Machine-learning estimates, not calculations

At the ML-predicted HSE06 level, the B-on-Hf substitution immediately neighbouring an interstitial Fe atom in polar orthorhombic HfO2 (remark: shallow levels aren't counted) shows a transition level for -4/-5 relative to the VBM of 5.88 eV.

According to ML-predicted HSE06, a single Re atom replacing Si with a single As atom replacing Si as its nearest neighbour in HfSiO4 (I41/amd) (remark: shallow levels aren't counted) has a ε(+1/0) referenced to the valence band edge of 4.11 eV.